Neural-network predictions (not calculations):

Formula	Symmetry	Method	Bulk modulus [GPa]
Pd3Rh3Co2	Amm2, #38	ML-r2SCAN	209